Machine-learning estimates, not calculations

cubic HfC (100) with a cubic PrPt2 (110) overlayer by ML-r2SCAN+rVV10 → work of separation W_sep 2.58 J/m^2